According to ML-r²SCAN, YbS2 [C2/c] has a conduction-band polaron binding energy of 53 meV. According to ML-r²SCAN+rVV10 and r²SCAN, tetragonal CaYSe2F [P4/mmm, No. 123] has a conduction-band polaron binding energy of 64 meV. At the ML-r²SCAN+rVV10 and r²SCAN level, Cs7TmTe2Se3 [Cccm] shows a conduction-band polaron binding energy of 40 meV. At the ML-r²SCAN+rVV10 and r²SCAN level, orthorhombic AlGaS3 [Cmc21, No. 36] shows a conduction-band polaron binding energy of 46 meV. According to ML-r²SCAN, trigonal LaMnSbO6 [P312, No. 149] has a conduction-band polaron binding energy of 259 meV. According to ML-r²SCAN+rVV10 and r²SCAN, triclinic SrAg3GaSe4 [P-1, No. 2] has a conduction-band polaron binding energy of 14 meV. According to ML-r²SCAN, triclinic Cd4In3AlSe8 [P1, No. 1] has a conduction-band polaron binding energy of 15 meV. According to ML-r²SCAN, Cs3Ac3Zn7TeSe12 [P2] has a conduction-band polaron binding energy of 29 meV. At the ML-r²SCAN+rVV10 and r²SCAN level, tetragonal AgBiGeSe4 [I-4, No. 82] shows a conduction-band polaron binding energy of 19 meV. According to ML-r²SCAN, cubic LaMg2Nb3In4O17 [F-43m, No. 216] has a conduction-band polaron binding energy of 146 meV. According to ML-r²SCAN, orthorhombic AgSbS [Pnma, No. 62] has a conduction-band polaron binding energy of 7 meV. According to ML-r²SCAN, ZnSi3ON4 [C2/m] has a conduction-band polaron binding energy of 112 meV.